ML-DFT-r2SCAN gives amorphous Fe49B29W13Ti9 (remark: a learned potential made the glass) an energy of formation from the elements of -0.03 eV per atom. ML-r2SCAN+rVV10 predicts that amorphous Zn46Hf44Si10 oxide (remark: a learned potential made the glass) has an energy of formation from the elements of -2.83 eV per atom. ML-r2SCAN+rVV10 predicts that amorphous Si0.66Bi0.34O1.83 (remark: a learned potential made the glass) has an energy of formation from the elements of -2.48 eV per atom. ML-r2SCAN+rVV10 gives amorphous Nb79Al21 oxide (remark: a learned potential made the glass) an energy of formation from the elements of -2.90 eV per atom. ML-r2SCAN+rVV10 gives amorphous Ge31Ga30Sn22Zn17 oxide (remark: a learned potential made the glass) an energy of formation from the elements of -1.78 eV per atom. ML-r2SCAN+rVV10 gives amorphous Al0.68B0.24Zr0.08O1.54 (remark: a learned potential made the glass) an energy of formation from the elements of -3.09 eV per atom. ML-DFT-r2SCAN gives amorphous Zr45Mo20W17Ti18 (remark: a learned potential made the glass) an energy of formation from the elements of 0.19 eV per atom. ML-r2SCAN+rVV10 predicts that amorphous Si0.57Sr0.29La0.14O1.64 (remark: a learned potential made the glass) has an energy of formation from the elements of -3.25 eV per atom. ML-r2SCAN+rVV10 predicts that amorphous Sb40Si5Ti42S13 (remark: a learned potential made the glass) has an energy of formation from the elements of -0.44 eV per atom. ML-DFT-r2SCAN gives amorphous Fe0.34Ni0.32Co0.24Si0.1 (remark: a learned potential made the glass) an energy of formation from the elements of -0.03 eV per atom. ML-r2SCAN+rVV10 gives amorphous Ta0.7Si0.3O2.35 (remark: a learned potential made the glass) an energy of formation from the elements of -3.00 eV per atom. ML-r2SCAN+rVV10 predicts that amorphous Si61Hf39 oxide (remark: a learned potential made the glass) has an energy of formation from the elements of -3.21 eV per atom.